At the ML-HSE06 + SOC level, Si0.8125Sn0.1875/Si0.59375Ge0.40625 on Si0.25Ge0.75(110) (remark: this method failed a lab check) shows a hole barrier from the first layer into the second of 0.10 eV.